{"formula": "Na6BeTe4", "sg": "P63mc", "xc": "ML-r2SCAN+rVV10 and HSE06", "largest longitudinal g [mV m/N]": 186}
{"formula": "RbRa(CO3)F", "sg": "P-6m2", "xc": "ML-DFT-r2SCAN", "largest longitudinal g [mV m/N]": 33}